At the ML-r2SCAN level, the Ti6Ir5Pd(010) surface in C2/m shows a work function of 4.24 eV.

At the ML-r2SCAN+rVV10 level, the Ce2BiN(001) surface in P4/nmm shows a surface energy of 0.60 J/m2.